Estimates, from a fitted model

For each compound: ML-estimated shear modulus G [GPa]; ML-estimated volume per atom V₀ [Å³ per atom]; ML-estimated Debye temperature [kelvins]; ML-estimated coefficient of linear thermal expansion [10⁻⁶/K]
MoVY | 33 19.57 253 8
Ga6Ta10Zr3 | 90 17.53 312 7.6
Ti3Si0.6Ge0.4C2 (P63/mmc) | 140 12.08 742 9
PrMn0.7SiIr0.3 | 49 20.3 295 11
Sb2Se4Sr | 16 28.3 182 18
CoLa2Ti9 | 29 19.88 256 10
Mg2Si0.44Sn0.495Pd0.055Bi0.01 | 38 23.1 411 15
Cu2Ga0.11Ge0.89Se3 | 22 21.7 240 10